Estimates from a network trained on simulations for real and hypothetical materials (not calculations).

a-Ti₀.₉Ta₀.₁O₁.₇₆N₀.₂/GaN gate stack
functional: ML-r²SCAN with hybrid band edges
remark: a learned potential made the glass; this method failed a lab check
conduction-band offset ΔE_c (Ti₀.₉Ta₀.₁O₁.₇₆N₀.₂ minus GaN): 0.45 eV

amorphous Hf0.7Zn0.3O1.7 on GaN
functional: ML-r²SCAN with hybrid band edges
remark: a learned potential made the glass; this method failed a lab check
conduction-band offset ΔE_c (Hf₀.₇Zn₀.₃O₁.₇ minus GaN): 1.50 eV

a-Al₀.₅Sn₀.₅O₀.₉₁N₀.₂₃/GaN gate stack
functional: ML-r²SCAN with hybrid band edges
remark: a learned potential made the glass; this method failed a lab check
conduction-band offset ΔE_c (Al₀.₅Sn₀.₅O₀.₉₁N₀.₂₃ minus GaN): 0.17 eV

amorphous Si0.6Nb0.4O2.2 on monolayer MoS2
functional: ML-r²SCAN with hybrid band edges
remark: a learned potential made the glass; this method failed a lab check
conduction-band offset ΔE_c (Si₀.₆Nb₀.₄O₂.₂ minus MoS₂): 1.04 eV

a-Be₀.₇Y₀.₃O₁.₁₅/GaN gate stack
functional: ML-r²SCAN with hybrid band edges
remark: a learned potential made the glass; this method failed a lab check
conduction-band offset ΔE_c (Be₀.₇Y₀.₃O₁.₁₅ minus GaN): 2.21 eV

a-Ge₀.₉Si₀.₁O₂/GaN gate stack
functional: ML-r²SCAN with hybrid band edges
remark: a learned potential made the glass; this method failed a lab check
conduction-band offset ΔE_c (Ge₀.₉Si₀.₁O₂ minus GaN): 1.14 eV

a-ZnO/single-layer WSe₂ gate stack
functional: ML-r²SCAN with hybrid band edges
remark: a learned potential made the glass; this method failed a lab check
conduction-band offset ΔE_c (ZnO minus WSe₂): -0.29 eV

a-AlO₀.₆N₀.₆/Ge₇Sn gate stack
functional: ML-r²SCAN with hybrid band edges
remark: a learned potential made the glass; this method failed a lab check
conduction-band offset ΔE_c (Al₁O₀.₆N₀.₆ minus Ge₇Sn): 2.44 eV

a-Hf₀.₈Ca₀.₂O₁.₈/single-layer WSe₂ gate stack
functional: ML-r²SCAN with hybrid band edges
remark: a learned potential made the glass; this method failed a lab check
conduction-band offset ΔE_c (Hf₀.₈Ca₀.₂O₁.₈ minus WSe₂): 2.10 eV

a-Zr₀.₆Al₀.₄O₁.₃₁N₀.₃₃/GaSb gate stack
functional: ML-r²SCAN with hybrid band edges
remark: a learned potential made the glass; this method failed a lab check
conduction-band offset ΔE_c (Zr₀.₆Al₀.₄O₁.₃₁N₀.₃₃ minus GaSb): 1.60 eV

a-Si₀.₈Ta₀.₂O₁.₅₃N₀.₃₈/single-layer MoTe₂ gate stack
functional: ML-r²SCAN with hybrid band edges
remark: a learned potential made the glass; this method failed a lab check
conduction-band offset ΔE_c (Si₀.₈Ta₀.₂O₁.₅₃N₀.₃₈ minus MoTe₂): 1.29 eV

amorphous Tm0.6Y0.4O1.5 on InGaAs2
functional: ML-r²SCAN with hybrid band edges
remark: a learned potential made the glass; this method failed a lab check; 4f levels left out
conduction-band offset ΔE_c (Tm₀.₆Y₀.₄O₁.₅ minus InGaAs₂): 2.60 eV

a-Nb₀.₉B₀.₁O₂.₄/4H-SiC gate stack
functional: ML-r²SCAN with hybrid band edges
remark: a learned potential made the glass; this method failed a lab check
conduction-band offset ΔE_c (Nb₀.₉B₀.₁O₂.₄ minus 4H-SiC): -0.16 eV

a-Hf₀.₆Zr₀.₄O₂/Si gate stack
functional: ML-r²SCAN with hybrid band edges
remark: a learned potential made the glass; this method failed a lab check
conduction-band offset ΔE_c (Hf₀.₆Zr₀.₄O₂ minus Si): 1.31 eV

a-AlScO₃/Si gate stack
functional: ML-r²SCAN with hybrid band edges
remark: a learned potential made the glass; this method failed a lab check
conduction-band offset ΔE_c (AlScO₃ minus Si): 1.68 eV

a-Zr₀.₇Si₀.₃O₁.₄₅N₀.₃₆/GaSb gate stack
functional: ML-r²SCAN with hybrid band edges
remark: a learned potential made the glass; this method failed a lab check
conduction-band offset ΔE_c (Zr₀.₇Si₀.₃O₁.₄₅N₀.₃₆ minus GaSb): 1.75 eV